Machine-learning estimates, not calculations

formula  space group  system  functional  remark  result
SiC  -  Cr_Si–V_Si pair with charge +2, 3C  estimated r2SCAN  -  kinetic barrier to long-range diffusion 6.28 eV
WSe2  P63/mmc  +3 state of In on interstitial sites, bulk 2H  ML-r2SCAN  -  migration energy 1.43 eV
alpha-quartz SiO2  -  nearest-neighbour pair of Fe on the Si sublattice and Sr substituting for Si  ML-estimated HSE06  -  neutral binding energy 1.62 eV
TiO2  -  Cr_i(+6), rutile  ML-r2SCAN  -  migration barrier 0.91 eV
SrTiO3  -  F on the O site paired with a O vacancy, q = +3, tetragonal  ML-estimated HSE06  -  kinetic barrier to long-range diffusion 0.66 eV
GaN  -  diffusing Zr interstitials in charge state 0, wurtzite  ML-estimated r2SCAN  -  long-range migration barrier 1.71 eV
alpha-Al2O3  R-3c  S_O-Co_i complex  surrogate HSE06  shallow levels aren't counted  +1/0 level, VBM-referenced 6.6 eV
germanium  -  interstitial Hf atoms in charge state +1  ML-r2SCAN  -  hopping barrier for long-range diffusion 1.86 eV
zinc-blende GaAs  -  single Co interstitial with the H_i defect as its nearest neighbour  ML-predicted HSE06  -  binding energy for all-neutral constituents 1.75 eV
beta-Ga2O3  C2/m  interstitial Cu atom as a nearest neighbour of the F interstitial  ML-HSE06  shallow levels aren't counted  +2/+1 ionization level above the VBM 0.56 eV
wurtzite AlN  P63mc  Ge occupying one Al site as a nearest neighbour of Ta at a site normally held by Al  ML-predicted HSE06  -  pair binding energy (Ge_Al(-1) + Ta_Al(0) → Ge_Al–Ta_Al(-1)) 1.22 eV
bixbyite In2O3  -  arsenic in place of one indium atom paired with hafnium in place of one indium atom  ML-estimated HSE06  -  binding energy at E_F = the host's own trapped hole's level -0.46 eV
monoclinic HfO2  P21/c  nearest-neighbor pair of a K_i interstitial and La on the Hf site  ML-estimated HSE06  -  binding energy, neutral complex from neutral partners 5.21 eV
Si  -  interstitial Sb atom in charge state -1, diamond-cubic  estimated HSE06  -  migration barrier 0.91 eV
tetragonal ZrO2  -  Sn(i)^0  ML-HSE06  -  long-range migration barrier 1.31 eV
GeO2  -  +1 state of the Al interstitial, rutile  ML-r2SCAN  -  energy barrier for diffusion (excluding formation) 1.82 eV
rock-salt MgO  -  Al occupying one Mg site immediately neighbouring the N interstitial  surrogate HSE06  -  neutral binding energy 4.23 eV
CuAu-type InGaAs2  -  W on Ga's site next to a vacancy of As, an ordered alloy  ML-predicted HSE06  shallow levels aren't counted  +2/+1 level relative to the VBM 0.4 eV
zircon-type HfSiO4  -  complex of Ba substituting for Hf and substitutional N on the O sublattice  ML-HSE06  shallow levels aren't counted  transition level above valence band (0/-1) 2.1 eV
InGaZnO4  P2/m  complex of Ta on the Ga site and a vacancy on the Ga site, an ordered alloy  ML-HSE06  shallow levels aren't counted  ε(0/-1) measured down from the conduction band edge 1.84 eV
fluorite-type CoSi2  -  Al_Si with a neighbouring V_Si  ML-r2SCAN  -  migration energy 1.96 eV
BeO  -  Sc on the Be site paired with a Be vacancy carrying total charge -1, wurtzite  ML-predicted r2SCAN  -  migration enthalpy 2.28 eV
zinc-blende AlAs  -  nearest-neighbour pair of interstitial F and a single Ti atom replacing Al  ML-estimated HSE06  -  binding energy of the pair in charge state 0 0.79 eV
diamond (C)  -  nearest-neighbor pair of a Fe_i interstitial and Al in place of one C atom  ML-estimated HSE06  shallow levels aren't counted  ε(+1/0) − E_V 2.08 eV
2H-WS2  -  complex of a single Fe interstitial and the Cd_W substitutional defect at nearest-neighbour separation  ML-predicted HSE06  -  reaction energy gain for Cd_W(-1) + Fe_i(+1) → Cd_W–Fe_i(0) 1.88 eV
beta-Si3N4  -  nearest-neighbor pair of tantalum on the silicon site and scandium in place of one silicon atom  ML-estimated HSE06  shallow levels aren't counted  distance of the +1/0 level below the conduction band 5.66 eV